# Output of a DFT surrogate for materials that may not exist (not calculations)

We ran ML-r²SCAN on OsAl2 (space group Fddd, No. 70) and found that its S-wave velocity VS is 3.64 km s⁻¹. We ran ML-r²SCAN on NPSe (space group Imm2, No. 44) and found that its S-wave velocity VS is 2.76 km s⁻¹. When RhSnGa4 (space group I4/mcm, No. 140) is calculated with ML-r²SCAN, the S-wave velocity VS is 2.19 km s⁻¹. When Ba3Hf3SbTe7Ir (space group P4/mmm, No. 123) is calculated with ML-r²SCAN, the S-wave velocity VS is 1.88 km s⁻¹.